1. melt-quenched amorphous Se63Te19Ge18: ML-r2SCAN+rVV10 (remark: a learned potential made the glass) formation energy -0.07 eV atom⁻¹
2. amorphous Fe65Y22Si13 oxide: ML-r2SCAN+rVV10 (remark: a learned potential made the glass) formation energy -2.67 eV atom⁻¹
3. melt-quenched amorphous Al0.62Si0.38O1.13N0.38: ML-r2SCAN+rVV10 (remark: a learned potential made the glass) formation energy -2.58 eV atom⁻¹
4. melt-quenched amorphous Se56Si28Sb16: ML-r2SCAN+rVV10 (remark: a learned potential made the glass) formation energy -0.28 eV atom⁻¹
5. melt-quenched amorphous Te57Sb37Ge6: ML-r2SCAN+rVV10 (remark: a learned potential made the glass) formation energy 0.02 eV atom⁻¹
6. amorphous La34Ba29Ti21Ge16 oxide: ML-r2SCAN+rVV10 (remark: a learned potential made the glass) formation energy -3.22 eV atom⁻¹
7. Ge32.7Ca4O50.6N12.6 glass: ML-r2SCAN+rVV10 (remark: a learned potential made the glass) formation energy -1.55 eV atom⁻¹
8. melt-quenched amorphous Al0.66Hf0.34O1.11N0.37: ML-r2SCAN+rVV10 (remark: a learned potential made the glass) formation energy -2.87 eV atom⁻¹
9. melt-quenched amorphous Nb2O5-doped ZrO2 (22.7 mol% Nb2O5): ML-r2SCAN+rVV10 (remark: a learned potential made the glass) formation energy -3.34 eV atom⁻¹
10. melt-quenched amorphous Ta2O5-ZrO2-HfO2 (30.9 mol% HfO2 and 23.5 mol% Ta2O5, balance ZrO2): ML-r2SCAN+rVV10 (remark: a learned potential made the glass) formation energy -3.42 eV atom⁻¹
11. melt-quenched amorphous Ca0.51B0.49O0.74N0.33: ML-r2SCAN+rVV10 (remark: a learned potential made the glass) formation energy -2.44 eV atom⁻¹
12. melt-quenched amorphous Ta2O5-TiO2-BaO (38.9 mol% Ta2O5 and 16.7 mol% BaO, balance TiO2): ML-r2SCAN+rVV10 (remark: a learned potential made the glass) formation energy -3.18 eV atom⁻¹
13. a-Zr46B25Nb15P14: ML-r2SCAN (remark: a learned potential made the glass) formation energy -0.56 eV atom⁻¹
14. melt-quenched amorphous Se66As17Sb17: ML-r2SCAN+rVV10 (remark: a learned potential made the glass) formation energy -0.07 eV atom⁻¹
15. melt-quenched amorphous S67Sb22Ge11: ML-r2SCAN+rVV10 (remark: a learned potential made the glass) formation energy -0.18 eV atom⁻¹
16. melt-quenched amorphous Hf0.3Se0.5S0.2: ML-r2SCAN+rVV10 (remark: a learned potential made the glass) formation energy -1.38 eV atom⁻¹